# Machine-learning estimates for real and hypothetical materials (not calculations)

orthorhombic RbAsSeS$_2$ in Pmma
functional: ML-r²SCAN+rVV10
electron band mass: 0.65 mₑ